# Estimates from a network trained on simulations for real and hypothetical materials (not calculations)

the junction between Al$_{0.125}$Ga$_{0.875}$As$_{0.5625}$Sb$_{0.4375}$ and In$_{0.4375}$Al$_{0.4375}$Ga$_{0.125}$As$_{0.8125}$Sb$_{0.1875}$, (110) orientation, at the in-plane lattice constant of GaAs was studied in ML-HSE06 + SOC (remark: this method failed a lab check), where its hole barrier from the first layer into the second equals 0.26 eV.
AlP0.25Sb0.75/In0.8125Al0.0625Ga0.125P on In0.625Al0.375As(001) was studied in ML-HSE06 + SOC (remark: this method failed a lab check), where its hole barrier from the first layer into the second equals 0.53 eV.
Within ML-HSE06 + SOC, the junction between In$_{0.3125}$Al$_{0.6875}$P$_{0.5}$Sb$_{0.5}$ and In$_{0.875}$Ga$_{0.125}$As$_{0.3125}$P$_{0.6875}$, (001) orientation, at the in-plane lattice constant of InP (remark: this method failed a lab check) is found to have a hole barrier from the first layer into the second of 0.30 eV.
Within ML-HSE06 + SOC, the junction between CdSe and AlAs$_{0.1875}$Sb$_{0.8125}$, (110) orientation, at the in-plane lattice constant of In$_{0.3625}$Ga$_{0.6375}$As (remark: this method failed a lab check) is found to have a hole barrier from the first layer into the second of -1.19 eV.